Machine-learning estimates, not calculations

film of Re (0001) on Al-terminated Ti3AlC2 (0001); ML-r2SCAN+rVV10 (remark: this method has passed no lab check, and failed one on pairs that react); work of separation: 4.2 J/m²
Ca (100) [Fm-3m]/MgO2H2 (0001) [P-3m1] junction; ML-r2SCAN+rVV10 (remark: this method failed a lab check: work of separation); work of separation: 0.4 J/m²
ScAl3 (110) [Pm-3m]/SrSe (100) [Fm-3m] junction; ML-r2SCAN+rVV10 (remark: this method failed a lab check: work of separation); work of separation: 0.6 J/m²
Pa-3 PdAs2(100) on R-3m CaUO4(01-12); ML-r2SCAN+rVV10 (remark: this method failed a lab check: work of separation); work of separation: 0.9 J/m²
NaYS2 (0001) [R-3m]/AgCd2GaS4 (010) [Pmn2_1] junction; ML-r2SCAN+rVV10; work of separation: 0.6 J/m²
Ir3Si (110) [I4/mcm]/TiSi (001) [Pnma] junction; ML-r2SCAN+rVV10; work of separation: 5 J/m²
Fm-3m LaMg3(110) on Fm-3m Cs2SnCl6(110); ML-r2SCAN+rVV10 (remark: this method failed a lab check: work of separation); work of separation: 1 J/m²
PtF4 (010) [Fdd2]/PbClF (001) [P4/nmm] junction; ML-r2SCAN+rVV10; work of separation: 0.3 J/m²
Cu (100) [Fm-3m]/Mg (10-10) [P6_3/mmc] junction; ML-r2SCAN+rVV10; work of separation: 2.4 J/m²
Zr2Se (010) [Pnnm]/Al (111) [Fm-3m] junction; ML-r2SCAN+rVV10; work of separation: 2.3 J/m²
P6/mmm TaB2(10-11) on P-3m1 Ti2O(01-11); ML-r2SCAN+rVV10; work of separation: 3.3 J/m²
Fm-3m NbC(100) on Pmc21 AlGaN2(010) [wurtzite (10-10)]; ML-r2SCAN+rVV10 (remark: this method failed a lab check: work of separation); work of separation: 1.6 J/m²
AlN (11-20) [P6_3mc]/WS2 (0001) [P6_3/mmc] junction; ML-r2SCAN+rVV10; work of separation: 0.4 J/m²
Ir (111) [Fm-3m]/Cu3Ge (100) [Pmmn] junction; ML-r2SCAN+rVV10; work of separation: 4.2 J/m²
YbHg (110) [Pm-3m]/ZrPtGe (100) [Pnma] junction; ML-r2SCAN+rVV10; work of separation: 2.4 J/m²
R-3 ZnPtF6(01-12) on Pnma GdScO3(110); ML-r2SCAN+rVV10; work of separation: 1.5 J/m²
Immm V3B4(110) on P63/mmc Be(10-11); ML-r2SCAN+rVV10; work of separation: 3.7 J/m²
ZrTe2 (0001) [P-3m1]/Rb2O (111) [Fm-3m] junction; ML-r2SCAN+rVV10 (remark: this method failed a lab check: work of separation); work of separation: 0.5 J/m²
Au (110) [Fm-3m]/CsPbCl3 (100) [Pm-3m] junction; ML-r2SCAN+rVV10 (remark: this method failed a lab check: work of separation); work of separation: 0.7 J/m²
SrZrO3 (100) [Pm-3m]/InGaO3 (11-20) [P6_3/mmc] junction; ML-r2SCAN+rVV10; work of separation: 2.3 J/m²
IrSi (010) [Pnma]/Ru2Si (001) [Pnma] junction; ML-r2SCAN+rVV10; work of separation: 3.8 J/m²
FeB (110) [Pnma]/TiTc (100) [Pm-3m] junction; ML-r2SCAN+rVV10; work of separation: 4.8 J/m²
YNbO4 (010) [C2/c]/Zn2PN3 (100) [Cmc2_1] junction; ML-r2SCAN+rVV10; work of separation: 1.5 J/m²
NdCd (110) [Pm-3m]/Rb2PtC2 (10-10) [P-3m1] junction; ML-r2SCAN+rVV10 (remark: this method failed a lab check: work of separation); work of separation: 0.7 J/m²